Surrogate-model predictions

MoS2, Te(i) carrying total charge +2, bulk 2H by surrogate r2SCAN -> rate-limiting migration barrier 1.18 eV